Estimates, from a fitted model

For each compound: ML-estimated volume per atom [Å³/atom]; ML-estimated Debye θ [K]
Na2MnH2OF5 11.5, 352
CaH2CSO3F 11.6, 361
Br7FGaH4N4O 21, 151
Si3Ru0.01Ni0.99P4 17.3, 552
Gd3O7Sb 13.5, 438
NaSn1.69Fe0.31O4 12.5, 444
FeK2O4 17.1, 275
HgSbSO3F7 14.9, 183
AlCl4Sb4 32, 153
cubic Bi0.02Sb0.98 (Im-3m, cubic) 29, 199
RbFeTe2O7 14.8, 323
CsH5OP3S2 18.8, 182
Na4LiNbO5 12.6, 479
KNaSc2Si4S12 23, 296
Sr2Mn2S2OF2 17.0, 305
monoclinic H3KNa2O3 (P2_1/m, monoclinic) 11.6, 362